These calculated values have been blurred a little, so none is exact.

[approximate HSE06 with spin–orbit coupling] The valence band offset Ev(In0.375Ga0.625As0.125P0.875) − Ev(Al0.875Ga0.125As) for the junction between In0.375Ga0.625As0.125P0.875 and Al0.875Ga0.125As, coherently strained to (001)-oriented GaAs is about 0.0 eV.
We report the approximate HSE06 with spin–orbit coupling conduction band offset Ec(Al0.375Ga0.625N) − Ec(GaN) for the junction between GaN and Al0.375Ga0.625N, coherently strained to (10−10)-oriented GaN as 0.41 eV.
What does approximate HSE06 give for the highest transition-state energy among solute hops of diffusion of the Cu(Zn)-V(Zn) complex in ZnO (zinc oxide) (-2 charge state, unpaired electrons: 1)? about 0.98 eV.
Result for vacancy-mediated vanadium diffusion on the platinum sublattice in Pt (platinum) (remark: In r2SCAN the guest polarises the host, so that the supercell has 14 Bohr magnetons at the lowest form, and 4 at the saddle), approximate r2SCAN level, highest transition-state energy among solute hops: 1.2 eV.
The table lists the approximate r2SCAN interface segregation energy with respect to a bulk-like site in GaAs for Sn in place of Ga or In at the interface of In0.25Ga0.75As on GaAs(001) (0.78×10¹⁴ per cm²) as about -0.08 eV.
Here the three-dimensional migration energy for diffusion of interstitial lithium in MgO (magnesium oxide) (+1 charge state) is given by approximate r2SCAN as about 1.2 eV.
Here the impurity-vacancy binding energy (positive for attraction) for Al migration by the vacancy mechanism in Cu (Fm-3m, fcc, on Cu's site, paired with a vacancy of Cu) is given by approximate r2SCAN as about 0.09 eV.
Modelling the complex formed by an aluminum-on-silicon substitution and a gallium-on-silicon substitution in α-quartz silica (remark: the host may rearrange around Al_Si–Ga_Si(+1)) with approximate HSE06, one finds that the (+1/0) donor level below the conduction band is 7.11 eV.
Our approximate r2SCAN estimate of the shift of the VBO and CBO (In0.5Ga0.5P − GaAs) for aluminum sitting on gallium or indium sites where the In0.5Ga0.5P layer meets the underlying GaAs(001) (2D concentration of 0.78×10¹⁴ atoms per cm²) is 0.01 eV.
For copper in tungsten at 450 K, approximate r2SCAN gives the segregation energy at the most favourable site as -1.41 eV.
Applied to the complex formed by gold at a substitutional site and tin at a substitutional site in Si (silicon), approximate HSE06 gives the E_bind (energy released on pairing) for neutral defects as -0.40 eV.
Estimated energy of the lowest-lying structure found with net charge -1 and pair distance 3.4 Å, referenced to the closest pair for C on O's site next to Si on Ga's site in β-Ga2O3 (C2/m) (approximate r2SCAN): 0.0 eV.
Density functional theory with approximate r2SCAN+rVV10 puts the ideal work of separation (unrelaxed) for monolayer HfSe2 on VSe2 at about 0.16 J/m².
Approximate r2SCAN+rVV10 with HSE06 band edges | the BeTe(110)/InP(110) interface | conduction band offset Ec(BeTe) − Ec(InP) | about 0.9 eV
For the three-dimensional diffusion barrier (upper limit) for diffusion of interstitial molybdenum in rutile germania (+5 charge state, unpaired electrons: 1) (remark: r2SCAN's barrier changed by +0.49 eV from the smaller supercell to the larger, so it may not be converged in the cell's size), the approximate r2SCAN value is 2.47 eV.
Within the approximate r2SCAN approximation, the shift of the VBO and CBO (In0.5Al0.5As − In0.5Ga0.5As) for antimony occupying the arsenic site at the boundary between the In0.5Al0.5As layer and the underlying In0.5Ga0.5As(001) (2D concentration of 1.44×10¹⁴ atoms per cm²) takes the value about -0.01 eV.
Evaluating the impurity-vacancy binding energy (positive for attraction) for Pd migration by the vacancy mechanism in W (Im-3m, bcc, on W's site, paired with a vacancy of W) with approximate r2SCAN gives 0.63 eV.
